Machine-learning estimates, not calculations

crystal	functional	work of separation W_sep [J/m2]
film of AlInN2(010) [wurtzite (10-10)] on BaMoO4(101)	ML-r2SCAN+rVV10	0.7
F-43m SiC(110) on P-62m NaO(10-10)	ML-r2SCAN+rVV10	2